Output of a DFT surrogate for materials that may not exist

Ba6Zr14Ti7O48 in Pna21
functional: ML-DFT-HSE06
electronic part of the relative permittivity (εel): 4.34

AgZnAlTe3 in I-42d
functional: ML-DFT-r2SCAN
r2SCAN high-frequency relative permittivity: 7.76

KPdHfF7 in Pnna
functional: ML-r2SCAN and HSE06
electronic part of the relative permittivity (εel): 2.34

MgMnO3 in P-4m2
functional: ML-HSE06, on the structure from r2SCAN+U
ε∞ (HSE06): 4.90